ML estimates for known or invented materials (not calculations)

With ML-HSE06+SOC, we obtain for an In0.375Al0.0625Ga0.5625As/Hg0.25Zn0.1875Mg0.5625S heterostructure, (001) orientation, at the in-plane lattice constant of InP (remark: this method failed a lab check) a conduction band offset ΔE_c (positive if lower in In0.375Al0.0625Ga0.5625As) of 0.30 eV.

With ML-HSE06+SOC, we obtain for an In0.375Ga0.625P0.125Sb0.875/AlSb heterostructure, (001) orientation, at the in-plane lattice constant of GaSb (remark: this method failed a lab check) a conduction band offset ΔE_c (positive if lower in In0.375Ga0.625P0.125Sb0.875) of 0.65 eV.